# Surrogate-model predictions for real and hypothetical materials

When Zn2TiO4(SeO3) in P2_1, no. 4 is calculated with ML-r2SCAN, the universal anisotropy is 1.28.